Estimated by a model fitted to DFT

diamond-cubic Ge (Fd-3m), 1NN complex of one Co atom in an interstitial position with one Fe atom in an interstitial position | surrogate HSE06 (remark: shallow levels aren't counted) | ε(+2/+1) above the valence band maximum: 0.15 eV
monoclinic HfO2, Sn on Hf's site next to interstitial Be | ML-estimated HSE06 | fixed-charge binding energy (q = 0): 1.25 eV